formula & symmetry & system & theory & result \\
\hline
rhombohedral Cu$_{3}$VTe$_{3}$S & R3m & 300 K & ML-r²SCAN & κ$_{L}$ (isotopically pure) 6.7 W m-1 K-1 \\
CuHgSeI & Pna21 & temperature: 300 & ML-r2SCAN+rVV10 & average lattice thermal conductivity κ$_{L}$ at room temperature without isotope scattering (Boltzmann transport equation, r2SCAN) 0.47 W m-1 K-1 \\
RbAuI4 & I4/mcm & at 300 K & ML-r²SCAN & κ$_{L}$ (isotopically pure) 0.317 W m-1 K-1 \\
tetragonal AgB$_{2}$AsTe$_{2}$ & I$\bar{4}$m2 & - & ML-r2SCAN+rVV10 & average lattice thermal conductivity κ$_{L}$ at room temperature without isotope scattering (Boltzmann transport equation, r2SCAN) 3.8 W m-1 K-1 \\